Estimated by a model fitted to DFT

When platinum diffusing interstitially in cubic CaF₂ in Fm3̄m (fluorite-type, q = +2) is calculated with estimated r2SCAN, the migration barrier is 2.31 eV.

We ran surrogate r2SCAN on iron diffusing interstitially in cubic SiC in F4̄3m (3C, q = +3) and found that its migration barrier is 2.95 eV.

We ran surrogate r2SCAN on the arsenic–vacancy pair moving on the hafnium sublattice in orthorhombic HfO₂ in Pca2₁ (polar orthorhombic, q = -3) and found that its migration barrier is 3.1 eV.

We ran surrogate r2SCAN on cobalt diffusing interstitially in cubic Sc₂O₃ in Ia3̄ (bixbyite, q = +2) and found that its migration barrier is 1.3 eV.

When antimony diffusing interstitially in cubic ZnTe in F4̄3m (zinc-blende, q = +3) is calculated with ML-predicted HSE06, the migration barrier is 1.14 eV.

When bismuth diffusing interstitially in hexagonal Si₃N₄ in P6₃/m (β-phase, q = +3) is calculated with surrogate r2SCAN, the migration barrier is 0.42 eV.

We ran ML-estimated HSE06 on boron diffusing interstitially in rhombohedral LaAlO₃ in R3̄c (rhombohedral, q = +1) and found that its migration barrier is 1.74 eV.

We ran ML-predicted r2SCAN on the iron–vacancy pair moving on the zirconium sublattice in monoclinic ZrO₂ in P2₁/c (monoclinic, q = -3) and found that its migration barrier is 2.71 eV.

We ran estimated r2SCAN on carbon diffusing interstitially in cubic ZnSe in F4̄3m (zinc-blende, q = -1) and found that its migration barrier is 0.82 eV.

When chromium diffusing interstitially in cubic Ge in Fd3̄m (diamond-cubic, q = 0) is calculated with surrogate HSE06, the migration barrier is 0.64 eV.

When palladium diffusing interstitially in tetragonal SnO in P4/nmm (tetragonal, q = 0) is calculated with estimated HSE06, the migration barrier is 0.65 eV.

When hafnium diffusing interstitially in hexagonal BeO in P6₃mc (wurtzite, q = +1) is calculated with surrogate HSE06, the migration barrier is 1.92 eV.

We ran surrogate r2SCAN on phosphorus diffusing interstitially in cubic GaAs in F4̄3m (zinc-blende, q = 0) and found that its migration barrier is 0.72 eV.

We ran surrogate r2SCAN on palladium diffusing interstitially in cubic Y₃Al₅O₁₂ in Ia3̄d (garnet, q = 0) and found that its migration barrier is 0.49 eV.

When fluorine diffusing interstitially in cubic Y₂O₃ in Ia3̄ (bixbyite, q = +1) is calculated with ML-estimated HSE06, the migration barrier is 2.39 eV.

We ran ML-predicted r2SCAN on zinc diffusing interstitially in orthorhombic Si₂N₂O in Cmc2₁ (orthorhombic, q = +1) and found that its migration barrier is 0.46 eV.

When the lutetium–vacancy pair moving on the gallium sublattice in hexagonal GaN in P6₃mc (wurtzite, q = -3) is calculated with estimated HSE06, the migration barrier is 2.49 eV.

When Fe migration by the interstitial mechanism in GeO2 in P42/mnm (rutile, charge +1) is calculated with ML-r2SCAN, the migration barrier is 0.4 eV.

We ran ML-r2SCAN on Ge migration by the vacancy mechanism in CdTe in F-43m (zinc-blende, on Cd's site, paired with a vacancy of Cd, charge -2) and found that its migration barrier is 1.58 eV.

When Si migration by the interstitial mechanism in LiTaO3 in R3c (rhombohedral, charge +4) is calculated with estimated r2SCAN, the migration barrier is 2.43 eV.

When As migration by the interstitial mechanism in C in Fd-3m (diamond-cubic, charge -1) is calculated with estimated r2SCAN, the migration barrier is 5.17 eV.

When the chlorine–vacancy pair moving on the oxygen sublattice in tetragonal SrTiO₃ in I4/mcm (tetragonal, q = +1) is calculated with ML-predicted HSE06, the migration barrier is 2.18 eV.

When Bi migration by the interstitial mechanism in InGaZnO4 in P2/m (ordered crystalline, charge +5) is calculated with estimated r2SCAN, the migration barrier is 2.03 eV.

We ran surrogate r2SCAN on the sodium–vacancy pair moving on the indium sublattice in cubic InP in F4̄3m (zinc-blende, q = -5) and found that its migration barrier is 1.74 eV.

When iron diffusing interstitially in monoclinic Al₂O₃ in C2/m (θ-phase, q = 0) is calculated with estimated r2SCAN, the migration barrier is 0.15 eV.

When the hafnium–vacancy pair moving on the ruthenium sublattice in hexagonal Ru in P6₃/mmc (hcp) is calculated with ML-r2SCAN, the migration barrier is 2.52 eV.

We ran ML-estimated r2SCAN on silver diffusing interstitially in hexagonal ZnO in P6₃mc (wurtzite, q = +2) and found that its migration barrier is 0.58 eV.

When copper diffusing interstitially in trigonal SiO₂ in P3₂21 (α-quartz, q = -1) is calculated with ML-predicted HSE06, the migration barrier is 0.19 eV.

When the phosphorus–vacancy pair moving on the aluminum sublattice in cubic AlAs in F4̄3m (zinc-blende, q = -1) is calculated with ML-predicted HSE06, the migration barrier is 2.73 eV.

When iron diffusing interstitially in tetragonal HfSiO₄ in I4₁/amd (zircon-type, q = +2) is calculated with estimated r2SCAN, the migration barrier is 0.66 eV.

When argon diffusing interstitially in cubic Cu₂O in Pn3̄m (cuprite, q = 0) is calculated with ML-r2SCAN, the migration barrier is 0.29 eV.

When the sodium–vacancy pair moving on the gallium sublattice in monoclinic Ga₂O₃ in C2/m (β-phase, q = -5) is calculated with ML-estimated r2SCAN, the migration barrier is 1.97 eV.